Estimated by a model fitted to DFT

[surrogate HSE06] 4H-SiC, interstitial silicon beside an extra, interstitial fluorine atom: binding energy (positive if they attract) (F_i(-1) + Si_i(+2) → F_i–Si_i(+1)) = 1.87 eV
[surrogate HSE06] zinc-blende GaAs, Li interstitial adjacent to the P_As substitutional defect: binding energy for E_F pinned at the valence band's top = -0.07 eV
[ML-predicted r2SCAN] ZnSe (F-43m), Ti migration by the interstitial mechanism, zinc-blende, charge 0: migration energy = 1.15 eV
[ML-predicted HSE06] α-Al2O3, 1NN complex of C substituting for O with Lu at a site normally held by Al (remark: shallow levels aren't counted): 0/-1 thermodynamic level below the CBM = 4.19 eV